These calculated values have been blurred a little, so none is exact.

Applied to a N–Ti defect pair (N_O–Ti_Hf) in polar orthorhombic HfO2 (#29), approximate DFT-HSE06 gives the binding energy (positive if they attract) (N_O(+3) + Ti_Hf(0) → N_O–Ti_Hf(+3)) as 1.4 eV.
For reference, the approximate PBE0 binding energy (positive if they attract) (C_Al(-1) + Zr_Al(+1) → C_Al–Zr_Al(0)) for C on Al's site next to Zr on Al's site in alpha-Al2O3 (R-3c) (remark: C_Al–Zr_Al(0) has rearranged away from the named sites) is 2.37 eV.
Here the binding energy (positive if they attract) (C_Al(+2) + Ca_Al(+1) → C_Al–Ca_Al(+3)) for C on Al's site next to Ca on Al's site in α-Al2O3 (R-3c) is given by approximate DFT-r2SCAN as 0.64 eV.
For the binding energy (positive if they attract) (Al_In(0) + Zn_In(0) → Al_In–Zn_In(0)) for an Al–Zn defect pair (Al_In–Zn_In) in bixbyite In2O3, the approximate PBE0 value is about 0.3 eV.
The approximate PBE0 result for the binding energy (positive if they attract) (O_N(+1) + v_N(-1) → O_N–v_N(0)) of an O–vacancy defect pair (O_N–Va_N) in zincblende BN (remark: O_N–v_N can rearrange into a lower defect; v_N can rearrange into a lower defect) is 2.58 eV.
For the binding energy (positive if they attract) (Cl_C(+3) + H_i(-1) → Cl_C–H_i(+2)) of a Cl–H defect pair (Cl_C–H_i) in 4H-SiC, approximate DFT-HSE06 yields about 2.3 eV.
The value we adopt for the approximate PBE0 binding energy (positive if they attract) (O_N(+1) + v_N(-1) → O_N–v_N(0)) of an O–vacancy defect pair (O_N–Va_N) in β-Si3N4 is 1.46 eV.
With the approximate DFT-HSE06 functional, the binding energy (positive if they attract) (Mg_Si(0) + S_O(0) → Mg_Si–S_O(0)) for Mg on Si's site next to S on O's site in alpha-quartz SiO2 (P3221) (remark: the host may rearrange around Mg_Si(0)) works out to 4.03 eV.
For reference, the approximate DFT-r2SCAN binding energy (positive if they attract) (C_Si(0) + Zr_Si(0) → C_Si–Zr_Si(0)) for a C–Zr defect pair (C_Si–Zr_Si) in α-quartz SiO2 (#154) is 0.43 eV.
The binding energy (positive if they attract) (Sr_Hf(-2) + Sr_Hf(-2) → Sr_Hf–Sr_Hf(-4)) that approximate PBE0 assigns to a Sr–Sr defect pair (Sr_Hf–Sr_Hf) in baddeleyite-type HfO2 is about -0.71 eV.
Approximate PBE0 puts the binding energy (positive if they attract) (Mg_Si(-1) + Cu_i(+1) → Mg_Si–Cu_i(0)) for Mg on Si's site next to interstitial Cu in alpha-quartz SiO2 (P3221) (remark: Mg_Si–Cu_i(0) can rearrange into a lower defect; Mg_Si–Cu_i can rearrange into a lower defect) at about 3.85 eV.
The approximate DFT-HSE06 functional places the binding energy (positive if they attract) (La_Hf(+1) + Lu_Hf(0) → La_Hf–Lu_Hf(+1)) for a La–Lu defect pair (La_Hf–Lu_Hf) in monoclinic HfO2 (#14) (remark: the host may rearrange around La_Hf–Lu_Hf(+1); the host may rearrange around La_Hf(+1)) at 1.54 eV.
